Machine-learning estimates, not calculations

Si, pair made of substitutional Sb and substitutional Zn / ML-predicted DFT-HSE06 / association energy ((Sb_Si-Zn_Si)^{0} from Sb_Si^{+} + Zn_Si^{-}, positive means attraction) 0.87 eV
rutile SnO2 in P4_2/mnm, no. 136, pair made of N on the O site and an interstitial Mn atom / ML-DFT-HSE06 / association energy ((N_O-Mn_i)^{4+} from N_O^{0} + Mn_i^{4+}, positive means attraction) 0.75 eV
ZrN in Fm-3m, no. 225, V_N-mediated Cu_N diffusion, rock-salt / ML-DFT-r2SCAN / migration barrier 4.15 eV
InGaZnO4 in P2/m, no. 10, pair made of B on the Zn site and a Zn antisite on the In site, modeled as an ordered alloy / ML-predicted DFT-HSE06 (remark: shallow levels aren't counted) / (+/0) donor level above the valence band 0.46 eV
4H-SiC in P63mc, O on C's site next to interstitial K / estimated DFT-HSE06 / association energy ((O_C-K_i)^{2+} from O_C^{+} + K_i^{+}, positive means attraction) 0.12 eV
HfZrO4 in Pc, no. 7, pair made of Al on the Hf site and S on the O site, modeled as an ordered alloy / ML-predicted DFT-HSE06 (remark: shallow levels aren't counted) / (3+/+) transition level above the valence band 2.13 eV
MgO, pair made of S on the O site and a Mg vacancy / surrogate DFT-HSE06 / association energy ((S_O-V_Mg)^{2-} from S_O^{0} + V_Mg^{2-}, positive means attraction) 0.9 eV
hafnon (HfSiO4), pair made of Y on the Si site and an interstitial C atom / surrogate DFT-HSE06 (remark: shallow levels aren't counted) / (+/0) donor level above the valence band 3.33 eV
BAs in F-43m, no. 216, V_B-mediated Hf_B diffusion, zinc-blende, charge state -2 / surrogate DFT-r2SCAN / migration barrier 3.75 eV
wurtzite ZnO in P63mc, Ca on Zn's site next to In on Zn's site / surrogate DFT-HSE06 / association energy (EF at the VBM, positive means attraction) 0.01 eV
beta-Si3N4 in P6_3/m, no. 176, pair made of Hf on the Si site and a N vacancy / ML-predicted DFT-HSE06 / association energy ((Hf_Si-V_N)^{3-} from Hf_Si^{-} + V_N^{2-}, positive means attraction) 2.28 eV
rhombohedral LaAlO3, pair made of P on the Al site and an interstitial Cr atom / ML-DFT-HSE06 (remark: shallow levels aren't counted) / (6+/5+) transition level above the valence band 0.36 eV